Surrogate-model predictions

## monoclinic HfO2, Be on Hf's site next to Mg on Hf's site
surrogate HSE06 results
energy gain upon Be_Hf(0) + Mg_Hf(0) → Be_Hf–Mg_Hf(0): 1.46 eV

## α-Al2O3, Hf replacing an Al atom next to a S_O substitution
estimated HSE06 results
pair binding energy (Hf_Al(+1) + S_O(+2) → Hf_Al–S_O(+3)): -0.54 eV

## 4H-SiC, S_C-Be_i complex
ML-predicted HSE06 results
energy lowering upon pairing, S_C(+1) + Be_i(0) → S_C–Be_i(+1): 0.63 eV